Estimates for ideal, clean interfaces

* Pmn21 Cu2HgSiS4(110) on Cmcm InBr(010): estimated r²SCAN+rVV10 ideal work of separation 0.31 J/m²